Task: estimate the ML-DFT-r2SCAN result for the CuCoZr₆(001) surface (#139).
Answer: surface formation energy 1.70 J/m^2

Q: What does ML-DFT-r2SCAN give for Al₁₆Co₃Y₄ (#123)?
A: The bulk modulus K is 99 GPa.

Q: What does ML-DFT-r2SCAN give for SnTcMnZr₅Ge (#82)?
A: The Drude plasma frequency is 1.72 eV.

Task: estimate the ML-r2SCAN+rVV10 result for R-3c LaCuO3(11-20) on P42/mnm MgF2(110) (remark: this method failed a lab check).
Answer: work per unit area to separate the interface into two free surfaces 1.14 J/m^2

Task: estimate the ML-DD-RSH-CAM result for a vacancy on the O sublattice (VO) in InPO₄·H₂O (#2) (remark: further charges may be stable).
Answer: (+1/0) charge transition level above the VBM 4.44 eV

Task: estimate the ML-DFT-r2SCAN result for Ca as a dilute alloying solute in gold (#225).
Answer: impurity solution energy relative to its pure element -2.10 eV

Task: estimate the ML-DFT-r2SCAN result for Sc₂BaSi₂O₈ (#15).
Answer: optical permittivity ε_opt 3.26

Task: estimate the ML-r2SCAN+rVV10 result for I4/mcm Mo2B(101) on Fm-3m LaN(100) (remark: this method failed a lab check).
Answer: work per unit area to separate the interface into two free surfaces 2.55 J/m^2

Q: What does ML-r2SCAN+rVV10 give for CdCs₄Te₃ (#198)?
A: The effective mass of a hole (m*h) is 5.8 m₀.

Task: estimate the ML-DFT-r2SCAN result for hydrogen in aluminum at 650 K.
Answer: grain boundary segregation free energy -0.19 eV

Q: What does ML-r2SCAN+rVV10 with HSE06 band edges give for a fcc Rh(100)/orthorhombic Ag₅SbS₄(010) Schottky contact (remark: this method failed a lab check)?
A: The n-type SBH is 0.78 eV.

Q: What does ML-r2SCAN+rVV10 with HSE06 band edges give for Ti(0001) on top of 4H-structured SiC(11−20)?
A: The n-type SBH is 1.26 eV.

Task: estimate the ML-DFT-r2SCAN result for MgInBS4 (I-4).
Answer: shear modulus 24.4 GPa

Task: estimate the ML-r2SCAN+rVV10 with HSE06 band edges result for ML PdS₂/graphite (remark: this method failed a lab check).
Answer: n-type SBH 0.65 eV

Q: What does ML-r2SCANh give for Ga3AsS3 (P3m1)?
A: The optical permittivity ε_opt is 6.42.

Q: What does ML-DFT-r2SCAN give for the Sn₄CuPtNa₂Si₂(103) surface (#139)?
A: The workfunction is 3.80 eV.

Task: estimate the ML-DFT-r2SCAN result for the Ag₃Sb/Ge(110) interface.
Answer: interfacial energy γ 0.64 J/m^2

Task: estimate the ML-DFT-r2SCAN result for a neutral vacancy on the Mn sublattice (VMn) in InRhMn₂ (#225) (μ_Mn at the Mn-rich limit).
Answer: defect formation enthalpy ΔHf 0.69 eV

Q: What does ML-DFT-r2SCAN give for the (10-10) surface of As4SiC4 (P63mc)?
A: The ionization potential is 5.11 eV.

Task: estimate the ML-r2SCAN+rVV10 result for fcc Pd(100) on an orthorhombic BaSiO₃(001) substrate (remark: this method failed a lab check).
Answer: work per unit area to separate the interface into two free surfaces 0.95 J/m^2

Q: What does ML-DFT-r2SCAN give for Zr3MnRuScO (F-43m)?
A: The estimated Eg is 0.00 eV.

Q: What does ML-r2SCAN+rVV10 give for Mg(0001) on top of MoO₂(100) (remark: this method failed a lab check)?
A: The reversible work per unit area to separate the interface into two free surfaces is 1.86 J/m^2.

Task: estimate the ML-r2SCAN with HSE06 band edges result for a substitutional N impurity at the O site (N_O) in zinc pyrovanadate (#15) (remark: further charges may be stable).
Answer: (0/-1) charge transition level above the VBM 1.93 eV

Task: estimate the ML-DFT-r2SCAN result for a stack with a mixed oxide of tin (75%) and phosphorus (25%) between amorphous SiO₂ and amorphous HfO₂ (remark: a learned potential made the glass; this method failed a lab check; the HfO2 is largely crystalline).
Answer: change in threshold voltage -0.159 V

Task: estimate the ML-DFT-r2SCAN result for the largely disordered VCr/amorphous ZrO₂ interface, with 7 O/nm² at the interface (remark: a learned potential made the glass; this method failed a lab check).
Answer: effective gate work function φm,eff 4.06 eV

Q: What does ML-r2SCAN+rVV10 with HSE06 band edges give for Sn on In's site in InGa3As4 (I-42m) (in the growth that favours it most) (remark: further charges may be stable)?
A: The formation energy ΔEf with the Fermi level at the center of the bandgap is -0.01 eV.

Task: estimate the ML model of the study of a defect (r2SCAN, against HSE06's band edges) result for interstitial Ni in CdBe3Se4 (P-43m) (remark: further charges may be stable).
Answer: defect formation energy (DFE) with EF at the center of the band gap, under defect-favoring growth conditions 1.96 eV

Q: What does ML-r2SCAN+D3 give for amorphous As19Ga8Si3Se70 (remark: a learned potential made the glass)?
A: The ΔE_form is -0.13 eV atom⁻¹.

Task: estimate the ML model of a dielectric-dependent hybrid + spin-orbit coupling result for the YScO₃/BaZrO₃ interface grown on LaInO₃(001) (remark: this method failed a lab check).
Answer: VBO (YScO₃ − BaZrO₃) 0.44 eV

Q: What does ML-HSE06 + spin-orbit coupling give for In0.8125Ga0.1875As/Al0.125Ga0.875P on GaAs0.25P0.75(001) (remark: this method failed a lab check)?
A: The CBO (Al₀.₁₂₅Ga₀.₈₇₅P − In₀.₈₁₂₅Ga₀.₁₈₇₅As) is 0.69 eV.

Q: What does ML-r2SCAN+rVV10 give for the SnSc(151) surface (#63)?
A: The surface formation energy is 1.08 J/m^2.

Q: What does ML-DFT-r2SCAN give for Zn₃Rh₂Y₃ (#137)?
A: The shear modulus is 30.0 GPa.